Machine-learning estimates, not calculations

{"formula": "film of barium antimonate (10-12) [P-31m] on bismuth dioxide (100) [C2/c]", "xc": "surrogate r²SCAN+rVV10", "work of separation [J/m²]": 1.2}
{"formula": "film of TbMg (110) [Pm-3m] on silicon ditelluride (0001) [P-3m1]", "xc": "surrogate r²SCAN+rVV10", "work of separation [J/m²]": 2.1}
{"formula": "film of tantalum nitride (10-10) [P-62m] on LuRh2 (111) [Fd-3m]", "xc": "surrogate r²SCAN+rVV10", "work of separation [J/m²]": 4.2}
{"formula": "film of sodium chloride (110) [Fm-3m] on BiAlO3 (11-20) [R3c]", "xc": "surrogate r²SCAN+rVV10", "work of separation [J/m²]": 1}
{"formula": "I4/mcm Pt3Ge(101) on R-3m SrCN2(01-12)", "xc": "surrogate r²SCAN+rVV10", "remark": "this method failed a lab check: work of separation", "work of separation [J/m²]": 0.9}
{"formula": "film of zinc (0001) [P63/mmc] on Sr3Ti2O7 (001) [I4/mmm]", "xc": "surrogate r²SCAN+rVV10", "remark": "this method failed a lab check: work of separation", "work of separation [J/m²]": 0.8}
{"formula": "film of PtSn2 (110) [Fm-3m] on SrGa4 (112) [I4/mmm]", "xc": "surrogate r²SCAN+rVV10", "work of separation [J/m²]": 1.2}
{"formula": "film of thorium monotelluride (110) [Pm-3m] on HgCdO2 (11-1) [C2/m]", "xc": "surrogate r²SCAN+rVV10", "remark": "this method failed a lab check: work of separation", "work of separation [J/m²]": 3.4}
{"formula": "film of Ti3AlC (100) [Pm-3m] on holmium monotelluride (100) [Fm-3m]", "xc": "surrogate r²SCAN+rVV10", "work of separation [J/m²]": 2.3}
{"formula": "strontium (111)/molybdenum dioxide (−101)", "xc": "surrogate r²SCAN+rVV10", "remark": "this method has passed no lab check, and failed one on pairs that react", "work of separation [J/m²]": 2.4}
{"formula": "film of platinum (111) [Fm-3m] on rubidium iodide (100) [Fm-3m]", "xc": "surrogate r²SCAN+rVV10", "remark": "this method failed a lab check: work of separation", "work of separation [J/m²]": 0.7}
{"formula": "Ce(111) on YB-ended YB2(11−21) (aluminium diboride structure)", "xc": "surrogate r²SCAN+rVV10", "remark": "this method has passed no lab check, and failed one on pairs that react", "work of separation [J/m²]": 2.7}
{"formula": "film of cobalt monosilicide (110) [P213] on thorium diselenide (101) [Pnma]", "xc": "surrogate r²SCAN+rVV10", "remark": "this method failed a lab check: work of separation", "work of separation [J/m²]": 0.9}
{"formula": "film of tungsten disilicide (001) [I4/mmm] on hafnium (10-10) [P63/mmc]", "xc": "surrogate r²SCAN+rVV10", "work of separation [J/m²]": 4.4}
{"formula": "film of Nb3Se4 (10-10) [P63/m] on HfSiS (001) [P4/nmm]", "xc": "surrogate r²SCAN+rVV10", "work of separation [J/m²]": 1}
{"formula": "film of hafnium digermanide (010) [Cmcm] on barium aluminate (0001) [P6322]", "xc": "surrogate r²SCAN+rVV10", "remark": "this method failed a lab check: work of separation", "work of separation [J/m²]": 1.5}